Output of a DFT surrogate for real and hypothetical materials (not simulated directly).

We ran ML-r2SCAN+U on monoclinic GaOsO4 [#12] (300 K) and found that its lattice thermal conductivity without isotope scattering is 23.9 W/m-K. We ran ML-r2SCAN+rVV10 on cubic Zn3MnTe4 [#215] (temperature: 300) and found that its isotopically pure average lattice thermal conductivity at 300 K (r2SCAN, BTE) is 12.2 W/m-K. We ran ML-DFT (r2SCAN) on Ca4Pb6O12Po [I-43m] (at 300 K) and found that its lattice thermal conductivity without isotope scattering is 1.24 W/m-K. We ran ML-DFT (r2SCAN) on rhombohedral Sr4RuO6 [#167] (300 K) and found that its lattice thermal conductivity without isotope scattering is 4.1 W/m-K. When trirutile nickel antimonate (300 K) is calculated with ML-DFT (r2SCAN), the lattice thermal conductivity without isotope scattering is 31.5 W/m-K. When CaPtTeO6 [P-31c] (at 300 K) is calculated with ML-DFT (r2SCAN), the lattice thermal conductivity without isotope scattering is 14.3 W/m-K. When Rb2Y2Se3S [P3m1] is calculated with ML-r2SCAN+rVV10, the isotopically pure average lattice thermal conductivity at 300 K (r2SCAN, BTE) is 3.3 W/m-K. We ran ML-DFT (r2SCAN) on rhombohedral ordered Rb0.375Cs0.625H [#166] (300 K) and found that its lattice thermal conductivity without isotope scattering is 1.13 W/m-K. We ran ML-r2SCAN+rVV10 on Y3Sc3Cd9Te5Se12S [P-421m] (at 300 K) and found that its lattice thermal conductivity without isotope scattering is 1.39 W/m-K. We ran ML-r2SCAN+rVV10 on hexagonal LiCdN [#186] (300 K) and found that its lattice thermal conductivity without isotope scattering is 6.2 W/m-K. When triclinic RuAs3 [#2] (300 K) is calculated with ML-DFT (r2SCAN), the lattice thermal conductivity without isotope scattering is 20.8 W/m-K. When cubic Tb2OS2 [#215] (300 K) is calculated with ML-DFT (r2SCAN), the lattice thermal conductivity without isotope scattering is 4.8 W/m-K. We ran ML-r2SCAN+rVV10 on monoclinic DySb2AsSe6 [#11] (300 K) and found that its lattice thermal conductivity without isotope scattering is 1.15 W/m-K. When monoclinic Mg8Sc3Al3Zn2O19 [#15] is calculated with ML-DFT (r2SCAN), the isotopically pure average lattice thermal conductivity at 300 K (r2SCAN, BTE) is 10.8 W/m-K. When Cu2CdIn2S5 [Cm] (at 300 K) is calculated with ML-DFT (r2SCAN), the lattice thermal conductivity without isotope scattering is 5.9 W/m-K. When tetragonal ZnCd2As2 [#142] (temperature: 300) is calculated with ML-DFT (r2SCAN), the isotopically pure average lattice thermal conductivity at 300 K (r2SCAN, BTE) is 0.70 W/m-K.